Rough figures, taken from calculations and perturbed at random

| Formula | Symmetry | System | Theory | Remark | Result |
|---|---|---|---|---|---|
| monoclinic HfO2 | - | 1NN complex of the O monovacancy with an empty O lattice site | approximate HSE06 | - | binding energy (attraction positive) for v_O(+1) + v_O(+2) → v_O–v_O(+3) -0.78 eV |
| 4H-SiC | - | Sc substituting for Si paired with the V_C defect at nearest-neighbour distance | approximate HSE06 | - | CBM-referenced depth of ε(0/-1) 0.9 eV |
| diamond | - | N on C's site next to Si on C's site | approximate HSE06 | - | thermodynamic 0/-1 level above the valence band 3.65 eV |
| monoclinic ZrO2 | - | nearest-neighbor pair of Y on the Zr site and a Ti_Zr substitution | approximate HSE06 | the host may rearrange around Ti_Zr–Y_Zr(+1) | position of the +1/0 level above the VBM 0.58 eV |
| α-Al2O3 | - | Ni_i [+2], unpaired electrons: 2 | approximate r2SCAN | By the program's test, r2SCAN's top is a crossing of two electronic states, and not a smooth saddle | long-range migration barrier (in all three dimensions) 3.12 eV |
| HfZrO4 | Pc | nearest-neighbour pair of the Sc_Hf substitutional defect and Ga substituting for Hf, an ordered alloy | approximate HSE06 | the host may rearrange around Ga_Hf–Sc_Hf(0) | fixed-charge binding energy for Ga_Hf(0) + Sc_Hf(0) → Ga_Hf–Sc_Hf(0) 0.92 eV |
| wurtzite AlN | - | nearest-neighbour configuration of O substituting for N and C on the N sublattice | approximate HSE06 | - | location of ε(+2/+1) above the valence band edge 0.66 eV |
| InGaZnO4 | P2/m | N on the O sublattice and the Li_Zn substitutional defect on neighbouring sites, an ordered alloy | approximate HSE06 | the host may rearrange around Li_Zn–N_O(+6); Li_Zn–N_O(+6) may not be converged; Li_Zn–N_O(+4) has rearranged away from the named sites; Li_Zn–N_O(+4) may not be converged | +6/+4 level relative to the VBM 0.42 eV |
| α-quartz SiO2 | - | complex of a N atom occupying an O site and Sn at a Si site | approximate HSE06 | - | 0/-1 thermodynamic level (from VBM) 3.47 eV |
| beta-Ga2O3 | C2/m | F on O's site next to interstitial H | approximate HSE06 | - | charge-neutral pair binding energy 0.63 eV |